# A fitted model's guesses (not simulated directly)

When rhodium dioxide on AlGaN2 (10-10) is calculated with ML-r2SCAN, the interfacial energy per unit area (γ_int) is -0.96 J/m². We ran ML-r2SCAN on tantalum on β-Ga2O3 (010) and found that its interfacial energy per unit area (γ_int) is -0.55 J/m². We ran ML-r2SCAN on MgAg on CdZnTe2 (110) and found that its interfacial energy per unit area (γ_int) is 0.11 J/m². When rhodium dioxide on zinc telluride (110) is calculated with ML-r2SCAN, the interfacial energy per unit area (γ_int) is -1.18 J/m². We ran ML-r2SCAN on PtSn on aluminum nitride (000-1) and found that its interfacial energy per unit area (γ_int) is 2.15 J/m². We ran ML-r2SCAN on titanium silicon carbide on diamond (001) and found that its interfacial energy per unit area (γ_int) is 1.22 J/m². When IrGe on gallium phosphide (001) is calculated with ML-r2SCAN, the interfacial energy per unit area (γ_int) is 0.95 J/m². When NbAu2 on gallium arsenide (110) is calculated with ML-r2SCAN, the interfacial energy per unit area (γ_int) is 1.14 J/m². We ran ML-r2SCAN on Ti5Si3 on GaN(000-1) and found that its interfacial energy per unit area (γ_int) is 0.45 J/m². We ran ML-r2SCAN on Y2Au on ZnO(000-1) and found that its interfacial energy per unit area (γ_int) is -5.96 J/m². We ran ML-r2SCAN on Pt7Cu on InGaP2(001) and found that its interfacial energy per unit area (γ_int) is -0.58 J/m². When MgGa2 on gallium nitride (10-10) is calculated with ML-r2SCAN, the interfacial energy per unit area (γ_int) is 0.95 J/m². When TaMoN on beryllium telluride (110) is calculated with ML-r2SCAN, the interfacial energy per unit area (γ_int) is 0.37 J/m². We ran ML-r2SCAN on niobium monosulfide on InAlAs2 (110) and found that its interfacial energy per unit area (γ_int) is 0.23 J/m². We ran ML-r2SCAN on TiOs on CdZnTe2(001) and found that its interfacial energy per unit area (γ_int) is 1.22 J/m². We ran ML-r2SCAN on V3Ge on α-Ga2O3 (0001) and found that its interfacial energy per unit area (γ_int) is -0.56 J/m².